Estimated by a model fitted to DFT

{"formula": "α-quartz SiO2", "case": "V_O vacancy beside Sn on the Si site", "xc": "ML-estimated HSE06", "charge-conserving binding energy for Sn_Si(-1) + v_O(-1) → Sn_Si–v_O(-2) [eV]": 2.14}
{"formula": "cubic BN", "case": "extra, interstitial Cl atom beside a Cu atom occupying a B site", "xc": "estimated HSE06", "binding energy (positive if they attract) (between neutral defects) [eV]": 4.45}
{"formula": "SiGe, ordered as zinc blende (the real alloy is random)", "case": "extra, interstitial O atom beside a F interstitial", "xc": "ML-estimated HSE06", "binding energy associated with F_i(+1) + O_i(0) → F_i–O_i(+1) [eV]": 0.53}
{"formula": "tetragonal SrTiO3", "case": "1NN complex of one In atom in place of a host Ti atom with the La_Sr substitutional defect", "xc": "ML-HSE06", "binding energy (positive if they attract) (In_Ti(-1) + La_Sr(+1) → In_Ti–La_Sr(0)) [eV]": -0.12}
{"formula": "rhombohedral LaAlO3", "sg": "R-3c", "case": "nearest-neighbor pair of Sr on the La site and a C_La substitution", "xc": "ML-estimated HSE06", "complex binding energy with E_F at the valence band's top [eV]": 0.53}
{"formula": "alpha-GaN", "case": "Y occupying one Ga site immediately neighbouring substitutional Li on the Ga site", "xc": "estimated HSE06", "pair binding energy at total charge +1 [eV]": 0.41}
{"formula": "monoclinic HfO2", "case": "Sc on Hf's site next to Ta on Hf's site", "xc": "estimated HSE06", "binding energy of the pair in charge state -1 [eV]": 0.06}
{"formula": "diamond cubic Si", "sg": "Fd-3m", "case": "Cu on Si's site next to interstitial Na", "xc": "estimated HSE06", "association energy for Cu_Si(-2) + Na_i(+1) → Cu_Si–Na_i(-1) [eV]": 1.15}
{"formula": "romarchite (SnO)", "case": "As on O's site next to In on Sn's site", "xc": "estimated HSE06", "energy lowering upon pairing, As_O(-1) + In_Sn(-1) + h⁺ → As_O–In_Sn(-1) [eV]": 0.19}
{"formula": "zinc-blende GaAs", "case": "one Mn atom in place of a host Ga atom next to one Zn atom in place of a host Ga atom", "xc": "surrogate HSE06", "binding energy evaluated at the conduction band's bottom [eV]": -0.26}
{"formula": "α-quartz GeO2", "sg": "P3121", "case": "nearest-neighbour pair of the Be interstitial and Zn on the Ge sublattice", "xc": "ML-predicted HSE06", "binding energy (positive if they attract) (Zn_Ge(-2) + Be_i(+2) → Zn_Ge–Be_i(0)) [eV]": 3.72}
{"formula": "sphalerite ZnTe", "case": "single Zn vacancy immediately neighbouring Al at a site normally held by Zn", "xc": "ML-predicted HSE06", "association energy for Al_Zn(+1) + v_Zn(-2) → Al_Zn–v_Zn(-1) [eV]": 0.72}
{"formula": "HfZrO4", "sg": "Pc", "case": "substitutional W on the Hf sublattice next to a C_i interstitial, an ordered alloy", "xc": "surrogate HSE06", "binding energy (positive if they attract) (Fermi level at the conduction band's bottom) [eV]": 0.16}
{"formula": "wurtzite AlN", "case": "nearest-neighbor pair of Si at an Al site and C substituting for Al", "xc": "ML-predicted HSE06", "energy lowering upon pairing, C_Al(-3) + Si_Al(-1) → C_Al–Si_Al(-4) [eV]": 2.33}
{"formula": "4H-SiC", "case": "nearest-neighbour configuration of the Ge-on-Si substitution and interstitial K", "xc": "ML-predicted HSE06", "binding energy, neutral complex from neutral partners [eV]": 0.07}
{"formula": "cubic Y2O3", "sg": "Ia-3", "case": "Mg substituting for Y immediately neighbouring a vacant Y site", "xc": "estimated HSE06", "stabilization energy of the pair in Mg_Y(-1) + v_Y(-1) → Mg_Y–v_Y(-2) [eV]": 0.65}